Output of a DFT surrogate for materials that may not exist (not simulated directly):

crystal & space group & theory & remark & predicted band gap [eV] \\
\hline
Sb4TeSe5 & P21/c & ML-HSE06 & - & 1.06 \\
Pt$_3$O$_2$F$_2$ & Fdd2 & ML-HSE06 & - & 1.04 \\
MnCr2VTe6 & P-31m & ML-HSE06 & - & 0.00 \\
SiH$_2$CCl$_{10}$O$_6$ & P2$_1$ & ML-HSE06 & - & 5.22 \\
SrCdAl(OH)S$_3$ & P3m1 & ML-HSE06+D3 & - & 3.20 \\
BaMgCl$_6$ & R$\bar{3}$ & ML-HSE06 & - & 3.16 \\
BeB$_2$O$_4$ & Cc & ML-HSE06 & - & 9.79 \\
Sr15Ni16NbO48 & P1 & ML-HSE06 & - & 2.33 \\
CsRbSbAsCl12 & Cm & ML-DD-RSH-CAM with spin-orbit coupling & - & 4.29 \\
Cu5Si2Te7 & C2 & ML-HSE06 & - & 0.00 \\
Rb$_2$BaSiO$_4$ & P2$_1$/c & ML-HSE06 & - & 5.16 \\
SrMnAsF & P4/nmm & ML-GW (G0W0@r2SCAN) & - & 1.86 \\
Ge$_{16}$HF$_{31}$ & P1 & ML-HSE06 & - & 5.13 \\
Ba$_3$Ce$_6$Mn$_3$HgSe$_{16}$ & P$\bar{1}$ & ML-GW (G0W0@r2SCAN) & - & 1.29 \\
Cu$_2$ZrTeS$_2$ & C2/m & ML-HSE06 & - & 0.70 \\
Hg$_3$OS$_2$ & P3m1 & ML-evGW0 & - & 0.26 \\
Li$_3$CdBi$_3$MnCl$_{16}$ & P2 & an ML model of an optimally tuned hybrid with spin-orbit coupling & - & 4.70 \\
Ag$_2$TlGaSe$_4$ & I$\bar{4}$ & ML-GW (G0W0@r2SCAN) & - & 0.54 \\
SnRe2O8 & P-3m1 & ML-HSE06 & - & 3.67 \\
Ba2Cu2O5 & P321 & ML-HSE06 & - & 2.48 \\
Cu$_2$MgTiO$_4$ & Pmn2$_1$ & ML-HSE06 & - & 2.54 \\
Ti$_8$Si$_{16}$O$_{47}$S & P1 & ML-GW (G0W0@r2SCAN) & - & 4.82 \\
Pr$_3$Si$_2$S$_8$I & C2/c & ML-HSE06 & 4f levels left out & 3.48 \\
Na$_6$CoSe$_4$ & P6$_3$mc & ML-HSE06 & - & 2.94 \\
Sc$_6$Zn$_8$CN$_5$ & Pmn2$_1$ & ML-HSE06 & - & 0.00 \\
Mg$_3$Sc$_6$Zr$_2$Te$_{16}$ & P$\bar{3}$m1 & ML-HSE06 & - & 0.85 \\
Mn$_2$SiMo$_2$F$_{16}$ & C2/m & ML-HSE06 & - & 2.64 \\
ordered In$_{2.5}$Al$_{0.5}$BAs$_4$ & P$\bar{4}$ & ML-HSE06 & - & 0.99 \\
In$_3$O$_5$ & P1 & ML-HSE06 & - & 2.13 \\
Ba$_5$Na$_4$Ca$_2$Ni$_3$Ag$_6$F$_{30}$ & P2$_1$/c & ML-HSE06 & - & 4.34 \\
Zn2GaS2N & P63mc & an ML model of an optimally tuned hybrid with spin-orbit coupling & - & 3.23 \\
C$_{18}$H$_{20}$Te$_4$ & P$\bar{1}$ & ML-HSE06 & - & 2.22 \\